Estimates from a network trained on simulations for materials that may not exist

crystal & space group & method & formation energy [eV/atom] \\
\hline
VULa$_{2}$S$_{6}$ & P2$_{1}$/c & ML-r²SCAN & -2.08 \\
Au$_{2}$Ni$_{3}$La$_{6}$ & C2/m & ML-r²SCAN & -0.43 \\
ordered CsLaTe$_{1.5}$S$_{0.5}$ & P3m1 & ML-r²SCAN+rVV10 & -1.86 \\
GaMg$_{2}$CaN$_{3}$ & P6$_{3}$mc & ML-r²SCAN+rVV10 & -0.93 \\